# Learned estimates of DFT results for possibly hypothetical materials (not first-principles results)

With ML-r2SCAN+rVV10 with HSE06 band edges, we obtain for a cubic Al(100) contact on orthorhombic RuGa<sub>2</sub>(010) (remark: this method failed a lab check) a φ<sub>Bn</sub> of 0.65 eV.
Calculations on a hexagonal MoN(10-10) contact on tetragonal AgInTe<sub>2</sub>(001) with ML-r2SCAN+rVV10 with HSE06 band edges (remark: this method failed a lab check) yield a φ<sub>Bn</sub> of 0.40 eV.
With ML-r2SCAN+rVV10 with HSE06 band edges, we obtain for a rhombohedral PtCoO<sub>2</sub>(0001) contact on orthorhombic GeAsSe(001), fit 2 (remark: this method failed a lab check) a φ<sub>Bn</sub> of 1.16 eV.
Calculations on I4/m Zr5Te4(110) on C2/m Zn2V2O7(110) with ML-r2SCAN+rVV10 with HSE06 band edges (remark: this method failed a lab check) yield a φ<sub>Bn</sub> of 0.30 eV.
With ML-r2SCAN+rVV10 with HSE06 band edges, we obtain for Fm-3m Cu(100) on P4/nmm NaMgAs(001) (remark: this method failed a lab check) a φ<sub>Bn</sub> of 0.41 eV.
Calculations on a hexagonal MoP(10-11) contact on orthorhombic AlGaN<sub>2</sub>(100) [wurtzite (11-20)] with ML-r2SCAN+rVV10 with HSE06 band edges (remark: this method failed a lab check) yield a φ<sub>Bn</sub> of 1.77 eV.
With ML-r2SCAN+rVV10 with HSE06 band edges, we obtain for a hexagonal Pd<sub>2</sub>Si(10-10) contact on orthorhombic Ca<sub>2</sub>GeO<sub>4</sub>(010) (remark: this method failed a lab check) a φ<sub>Bn</sub> of 1.45 eV.
Calculations on a tetragonal NbRu(111) contact on tetragonal Mg<sub>2</sub>NF(001) with ML-r2SCAN+rVV10 with HSE06 band edges (remark: this method failed a lab check) yield a φ<sub>Bn</sub> of 1.15 eV.
With ML-r2SCAN+rVV10 with HSE06 band edges, we obtain for a hexagonal Tl(10-10) contact on tetragonal Rb<sub>2</sub>HgO<sub>2</sub>(001), fit 2 (remark: this method failed a lab check) a φ<sub>Bn</sub> of 1.37 eV.
With ML-r2SCAN+rVV10 with HSE06 band edges, we obtain for a cubic VRh<sub>3</sub>(110) contact on tetragonal ZnSnSb<sub>2</sub>(110), fit 3 (remark: this method failed a lab check) a φ<sub>Bn</sub> of 0.33 eV.
With ML-r2SCAN+rVV10 with HSE06 band edges, we obtain for Fm-3m Pt(110) on Cmce LaOS(110) (remark: this method failed a lab check) a φ<sub>Bn</sub> of 2.09 eV.
With ML-r2SCAN+rVV10 with HSE06 band edges, we obtain for a cubic YMg(100) contact on tetragonal BaHI(001) (remark: this method failed a lab check) a φ<sub>Bn</sub> of 0.31 eV.
With ML-r2SCAN+rVV10 with HSE06 band edges, we obtain for P63/mmc Ti2GaC(0001) on Pnna SnWO4(010) (remark: this method failed a lab check) a φ<sub>Bn</sub> of 0.00 eV.
With ML-r2SCAN+rVV10 with HSE06 band edges, we obtain for Cmcm ZrSi2(021) on R3m BaTiO3(11-20), fit 2 (remark: this method failed a lab check) a φ<sub>Bn</sub> of 0.16 eV.
Calculations on a cubic ScRh<sub>3</sub>(100) contact on rhombohedral BaNiF<sub>6</sub>(10-10) with ML-r2SCAN+rVV10 with HSE06 band edges (remark: this method failed a lab check) yield a φ<sub>Bn</sub> of 0.43 eV.
Calculations on Fm-3m Ni(111) on Fm-3m Li2O(111) with ML-r2SCAN+rVV10 with HSE06 band edges (remark: this method failed a lab check) yield a φ<sub>Bn</sub> of 4.83 eV.